A fitted model's guesses for possibly hypothetical materials.

| crystal | theory | result |
|---|---|---|
| Mo (110) [Im-3m] deposited on NdGa2 (10-11) [P6/mmm] | ML-r2SCAN+rVV10 | Φ(Mo) − Φ(NdGa2) 0.72 eV |
| PdTe2 (0001) [P-3m1] deposited on Mo2C (010) [Pbcn] | ML-r2SCAN+rVV10 | Φ(PdTe2) − Φ(Mo2C) 0.46 eV |